This document contains no calculations or measurements, only machine-learned estimates of what each named method would give. Some random noise has been added.

For reference, the surrogate HSE06 hybrid DFT cumulative binding energy for a vacancy decorated with four N on adjacent substitutional sites in diamond cubic Si (Fd-3m, cubic) (remark: all defects neutral) is 10.8 eV.
The table lists the surrogate HSE06 hybrid DFT binding energy (positive if they attract) (between neutral defects) for a Cr–Zr defect pair (Cr_Al–Zr_i) in θ-aluminum(III) oxide (C2/m) as 3.7 eV.
The surrogate r2SCAN meta-GGA data give the bulk-to-interface segregation energy for the a-Sc2O3/Si3Ge(001) interface with Pd at an interstitial site (remark: an idealized interface; a learned potential made the glass) as 0.0 eV.
With the surrogate r2SCAN meta-GGA functional, the interface segregation energy (lowest-energy interface site minus semiconductor bulk site) for one Mo atom in an interstitial position at the interface of CuAl on Si(001) (remark: an idealized interface) works out to about -2.24 eV.
Based on surrogate HSE06 hybrid DFT, the E_bind (positive = bound) for neutral defects for a pair made of palladium incorporated on the zinc sublattice and silicon incorporated on the tellurium sublattice (PdZn–SiTe) in ZnTe (zinc telluride) is estimated at 2.1 eV.
For a cluster of two In and one Bi substituted next to a vacancy in diamond cubic silicon (remark: all defects neutral), the surrogate HSE06 hybrid DFT total vacancy-dopant binding energy is 5.14 eV.
The surrogate r2SCAN meta-GGA data give the best-site segregation energy (interface minus semiconductor interior) for the H interstitial at the interface between Hf5Ge3 (Mn5Si3 type) and Si(001) (remark: an idealized interface) as -0.84 eV.
The surrogate r2SCAN meta-GGA value of the relaxed work of adhesion for the V(110)-on-YOF(0001) interface carrying H impurities at 2.0e14 cm⁻² (remark: not checked against measurements) is 0.73 J m-2.
Checked the surrogate r2SCAN meta-GGA minimum segregation energy (interface minus semiconductor interior, at the most favourable site) for the P_Si substitutional defect at an interface site in the NiGa/Si(001) stack (remark: an idealized interface) and got -0.6 eV.
The surrogate r2SCAN meta-GGA prediction for the interfacial dopant segregation energy of S occupying one Si site where ZrNi3 meets Si(001) (remark: an idealized interface) is about -2.41 eV.
The surrogate r2SCAN meta-GGA result for the relaxed film-substrate work of separation of W(110)/Ta2C(01-11) with 8.0 O atoms per square nanometre between film and substrate (remark: not checked against measurements) is 2.2 J m-2.
Next is a Se_C-V_C pair in zinc-blende carborundum, where surrogate HSE06 hybrid DFT puts the E_b for neutral defects (positive means attraction) at 3.1 eV.
Result for a dopant-vacancy complex of composition In2V in diamond cubic Si (Fd-3m) with one Hf atom in an interstitial position attached (remark: all defects neutral), surrogate HSE06 hybrid DFT level, interstitial trapping energy: about 2.0 eV.
Using surrogate r2SCAN meta-GGA, we find that the interfacial work of separation for the Rh(001)/La2SiO5(-101) junction incorporating Ti at 7.6 atoms per nm² (remark: not checked against measurements) is 1.4 J m-2.
Estimated segregation energy (final minus initial energy as the dopant leaves the semiconductor interior for the best interface site) for an extra Au atom between lattice sites at the Lu (hcp)/SiGe(001) interface (remark: an idealized interface) (surrogate r2SCAN meta-GGA): about -3.5 eV.
